Estimates for ideal, clean interfaces

With ML-predicted r2SCAN+rVV10, we obtain for Cmc21 WP2(010) on R-3m ScAlCO(01-12) (remark: this method failed a lab check: work of separation) an ideal work of separation (W_sep) of 1.64 J m-2.
With ML-predicted r2SCAN+rVV10, we obtain for a P21/c Sr2B2O5(001)/C2/m HgCdO2(11-1) junction an ideal work of separation (W_sep) of 0.77 J m-2.
Calculations on Cmcm InI(001) on I-42m Cu2ZnGeS4(110) with ML-predicted r2SCAN+rVV10 yield an ideal work of separation (W_sep) of 0.55 J m-2.
Calculations on Fm-3m Pd(110) on Fd-3m Fe3O4(100) with ML-predicted r2SCAN+rVV10 yield an ideal work of separation (W_sep) of 2.67 J m-2.
Calculations on I4/mmm TiH2(112) on Fm-3m BaS(100) with ML-predicted r2SCAN+rVV10 (remark: this method failed a lab check: work of separation) yield an ideal work of separation (W_sep) of 1.23 J m-2.
Calculations on a P-31m Ta2N(0001)/Fd-3m YRh2(111) junction with ML-predicted r2SCAN+rVV10 yield an ideal work of separation (W_sep) of 4.12 J m-2.
With ML-predicted r2SCAN+rVV10, we obtain for P6/mmm YGa2(11-20) on Cmc21 ZrGeTe4(010) (remark: this method failed a lab check: work of separation) an ideal work of separation (W_sep) of 0.73 J m-2.
Calculations on a Pm-3m CsPbF3(100)/Ia-3 Sc2O3(100) junction with ML-predicted r2SCAN+rVV10 yield an ideal work of separation (W_sep) of 1.68 J m-2.
Calculations on I4/mmm In(001) on Im-3m Fe(110) with ML-predicted r2SCAN+rVV10 yield an ideal work of separation (W_sep) of 2.53 J m-2.
Calculations on a Fm-3m ScSb(100)/I4/mcm RbN3(001) junction with ML-predicted r2SCAN+rVV10 (remark: this method failed a lab check: work of separation) yield an ideal work of separation (W_sep) of 0.49 J m-2.
With ML-predicted r2SCAN+rVV10, we obtain for a Fd-3m LuRh2(100)/Fm-3m Ca(110) junction an ideal work of separation (W_sep) of 2.71 J m-2.
Calculations on a P63/mmc Ti(0001)/I-42d CaGeN2(110) junction with ML-predicted r2SCAN+rVV10 (remark: this method failed a lab check: work of separation) yield an ideal work of separation (W_sep) of 3.13 J m-2.
With ML-predicted r2SCAN+rVV10, we obtain for P6/mmm YSi2(10-10) on Pm-3m VRh3(110) an ideal work of separation (W_sep) of 4.67 J m-2.
With ML-predicted r2SCAN+rVV10, we obtain for a P63/mmc V2GaC(10-10)/Fm-3m PbS(110) junction (remark: this method failed a lab check: work of separation) an ideal work of separation (W_sep) of 1.14 J m-2.
Calculations on a Fm-3m LiBr(100)/P63/m Si3N4(10-10) junction with ML-predicted r2SCAN+rVV10 yield an ideal work of separation (W_sep) of 1.2 J m-2.
Calculations on C2/m BiSe2(100) on P4/nmm AgLaOS(102) with ML-predicted r2SCAN+rVV10 yield an ideal work of separation (W_sep) of 0.77 J m-2.